Machine-learning estimates, not calculations

Calculations on zinc telluride (100) [F-43m] covered by copper tantalum telluride (110) [P-43m] with ML-r2SCAN+rVV10 yield a work of separation of 0.52 J/m^2. With ML-r2SCAN+rVV10, we obtain for lead telluride (100) [Fm-3m] covered by niobium nitride (10-10) [P-6m2] (remark: this method failed a lab check: work of separation) a work of separation of 0.52 J/m^2. With ML-r2SCAN+rVV10, we obtain for aluminum(100) [Fm-3m] covered by lithium(110) [Im-3m] a work of separation of 1.81 J/m^2. With ML-r2SCAN+rVV10, we obtain for potassium(111) [Im-3m] covered by chromium antimonide (0001) [P63/mmc] a work of separation of 1.13 J/m^2.